Approximate values from a learned model for real and hypothetical materials.

* Y3GaO6 (space group Cmc21), (110) surface, from the bulk band edges: ML-hybrid DFT (HSE06) ionization potential (IP) 6.26 eV